Estimates, from a fitted model

For each compound: ML-estimated thermal conductivity [W/(m K)]; ML-estimated volume per atom [Å³]
Co<sub>0.96</sub>Mn<sub>0.04</sub>SbS: 6.2, 17.13
Cr2PdO4: 8.5, 10.77
BaGa<sub>2</sub>GeTe<sub>6</sub>: 0.64, 33.2
titanium niobium telluride (TiNb<sub>2</sub>Te<sub>4</sub>) (C2/m): 1.57, 23.9
AgRu(SO<sub>4</sub>)<sub>2</sub>: 2.20, 12.50
LuPtSn: 18.8, 20.6
manganese arsenide (MnAs<sub>2</sub>) (P2<sub>1</sub>/c): 4.12, 17.54
InAgMoWS6: 2.41, 20.1
Zn(BiTe<sub>2</sub>)<sub>2</sub>: 0.90, 32.0
strontium ruthenium selenide (Sr<sub>2</sub>RuSe<sub>4</sub>): 0.88, 25.7
La<sub>2</sub>PtBi intermetallic: 1.15, 29.5
Ba<sub>2</sub>NiI<sub>2</sub>O<sub>2</sub>: 1.78, 25.9
tantalum cadmium sulfide (Ta<sub>2</sub>CdS<sub>6</sub>): 3.41, 21.0
lithium gallium sulfide (LiGa<sub>7</sub>S<sub>11</sub>): 2.77, 21.2
Sc<sub>2</sub>TeO<sub>2</sub>: 4.98, 16.43
cadmium zirconium sulfide (Cd<sub>4</sub>Zr<sub>3</sub>S<sub>10</sub>): 1.43, 22.6
Ba0.8Ca0.2H4SO6: 1.00, 11.24
LiSm<sub>2</sub>Ta<sub>0.04</sub>Os<sub>0.96</sub>O<sub>6</sub> (P2<sub>1</sub>/c): 2.20, 11.92
BaRb<sub>2</sub>GeO<sub>4</sub>: 1.30, 18.97
Dy0.5Tm0.5NiSb: 3.04, 20.6
RbTl3Cl4: 0.408, 31.9
CaW0.2Mo0.8O4: 3.17, 13.04
erbium phosphide (Er<sub>2</sub>P): 10.2, 23.5
Fe8RhS8 (Fm-3m): 2.57, 15.37